Output of a DFT surrogate for real and hypothetical materials (not calculations):

With ML-r2SCAN with HSE06 band edges, we obtain for a Ho-for-Al substitution (HoAl) in ordered Ga₀.₅Al₁.₅O₃ in R3̄ (in the growth regime where the defect forms most readily) (remark: further charges may be stable) a defect formation energy with EF halfway between the VBM and CBM of 2.50 eV. With ML-r2SCAN meta-GGA, we obtain for Ca₉Tl₆CoN₂O₁₆ in Pmc2₁ an electron band mass of 0.41 m_e.